ordered PrB$_{2}$O$_{4}$I$_{0.5}$Cl$_{0.5}$ (Cm); ML-r²SCAN; average electron effective mass: 3 m0
Y$_{2}$Ga$_{2}$H$_{2}$Br$_{3}$Cl$_{5}$ (P3m1); ML-r2SCAN+rVV10; average electron effective mass: 1.8 m0
thallium scandium uranium sulfide (Tl2Sc2US6) (#12); ML-r2SCAN+rVV10; average electron effective mass: 5 m0
paraelastic NdP$_{5}$O$_{14}$; ML-r²SCAN; average electron effective mass: 0.6 m0
CsSr$_{4}$SiSbTeSe$_{4}$ (Cm); ML-r2SCAN+rVV10; average electron effective mass: 0.5 m0
KCuPuSe$_{3}$ (Cmcm); ML-r2SCAN+rVV10; average electron effective mass: 8 m0
CsLaSnI$_{6}$ (P312); ML-r2SCAN+rVV10; average electron effective mass: 10 m0
RbCdIrF$_{6}$ (Imma); ML-r²SCAN; average electron effective mass: 0.8 m0
Fr$_{2}$Zn$_{3}$Sb$_{6}$Se$_{2}$S$_{12}$ (P1), carriers: electrons; ML-HSE06 with spin-orbit coupling where it matters; average electron effective mass: 0.7 m0
Ca$_{5}$GeSb$_{2}$ (Pnma); ML-r2SCAN, without spin-orbit coupling, over all directions; average electron effective mass: 0.8 m0
LaNa$_{2}$InF$_{8}$ (P2/m); ML-r²SCAN; average electron effective mass: 0.8 m0
Na$_{2}$MnGeO$_{4}$ (Pc); ML-r2SCAN+U; average electron effective mass: 0.4 m0
CdAsO$_{2}$S (C2/m); ML-r2SCAN+rVV10; average electron effective mass: 0.5 m0
TlHZnO$_{2}$ (Pnna); ML-r²SCAN; average electron effective mass: 0.5 m0
Ca$_{3}$InGa$_{3}$P$_{6}$ (I4/mmm), carriers: electrons; ML-HSE06 with spin-orbit coupling where it matters, over all directions; average electron effective mass: 0.3 m0
Ba$_{4}$Sr$_{15}$Nb$_{2}$Cu$_{18}$O$_{33}$ (P-3c1); ML-r²SCAN; average electron effective mass: 1.5 m0
francium barium uranium selenide (Fr2BaUSe4) (#10); ML-r2SCAN+rVV10; average electron effective mass: 4 m0
Ra$_{3}$MnPaS$_{6}$ (R-3c); ML-r2SCAN+rVV10; average electron effective mass: 6 m0
La2NI3 (C2/m); ML-r2SCAN+rVV10; average electron effective mass: 1.3 m0
Sr$_{4}$LaTa$_{2}$TlO$_{12}$ (Pc); ML-r²SCAN; average electron effective mass: 0.9 m0
ScF$_{3}$ (R-3c); ML-r²SCAN; average electron effective mass: 3 m0
F$_{3}$Dy$_{3}$O$_{8}$ (C2/m); ML-r2SCAN+U; average electron effective mass: 1.9 m0
CrV$_{3}$Sb$_{2}$(PO$_{4}$)$_{6}$ (P1); ML-r2SCAN+U; average electron effective mass: 31 m0
Mg2BeO3 (Pm); ML-r²SCAN; average electron effective mass: 0.5 m0